Surrogate-model predictions for real and hypothetical materials (not first-principles results):

CaY2O (R-3m, No. 166) was studied in ML-r²SCAN, where its shear modulus equals 25.5 GPa.
Mg2Ta8V3Be36N30 (P4/mmm, No. 123) was studied in ML-r²SCAN, where its shear modulus equals 196 GPa.